cubic Na$_{2}$Se(110)/antifluorite Mg$_{2}$Si(111) heterojunction by ML-r²SCAN+rVV10 with HSE06 band edges -> valence band lineup (Na$_{2}$Se measured from Mg$_{2}$Si) -2.43 eV
cubic KBr(100)/tetragonal CsAuCl$_{3}$(001) heterojunction by ML-r²SCAN+rVV10 with HSE06 band edges -> valence band lineup (KBr measured from CsAuCl$_{3}$) -1.22 eV